Rh5B3 (I4/mcm) by ML-r²SCAN -> orientation-averaged linear expansion coefficient α(300 K) 8.4 ×10⁻⁶ K⁻¹
ScNaP2O7 (C2) by ML-HSE -> high-frequency dielectric constant 2.66